Learned estimates of DFT results (not calculations):

Calculations on Dy2Ag2SeS3 in Cm with ML-DFT-r2SCAN yield a maximum shear piezoelectric charge constant of 7.2 pC/N. Calculations on Bi1 Cu2 La1 O2 Se2 in P4mm, no. 99 with ML-DFT-r2SCAN yield a maximum shear piezoelectric charge constant of 91 pC/N. With ML-DFT-r2SCAN, we obtain for C1 In1 Na2 S4 in I-4, no. 82 a maximum shear piezoelectric charge constant of 48 pC/N. With ML-DFT-r2SCAN, we obtain for SrBa3Ge2 (strontium barium germanide) in Pmc21, no. 26 a maximum shear piezoelectric charge constant of 13.4 pC/N. With ML-DFT-r2SCAN, we obtain for MgZn3S4 in P-43m a maximum shear piezoelectric charge constant of 3.8 pC/N. Calculations on B7 I1 Ni3 O13 in F-43c, no. 219 with ML-r2SCAN+U and HSE06 yield a maximum shear piezoelectric charge constant of 33.4 pC/N. Calculations on Be1 Ca5 Cu2 Se6 Si1 Te3 in C2, no. 5 with ML-DFT-r2SCAN yield a maximum shear piezoelectric charge constant of 23.8 pC/N. Calculations on Al1 Ca1 Mn1 O5 Sc1 in C2, no. 5 with ML-r2SCAN+U and HSE06 yield a maximum shear piezoelectric charge constant of 8.1 pC/N. With ML-r2SCAN+U and HSE06, we obtain for MnV4O12 in C2 a maximum shear piezoelectric charge constant of 11.6 pC/N. With ML-DFT-r2SCAN, we obtain for As4 Ge1 P4 Sn3 Zn4 in P21, no. 4 a maximum shear piezoelectric charge constant of 1.33 pC/N. With ML-DFT-r2SCAN, we obtain for As6 Ba1 Ni2 Pt6 Sb4 Ti4 in I-42d, no. 122 a maximum shear piezoelectric charge constant of 5.7 pC/N. With ML-DFT-r2SCAN, we obtain for Ag2 O3 Sc2 Se1 in Cm, no. 8 a maximum shear piezoelectric charge constant of 11.2 pC/N.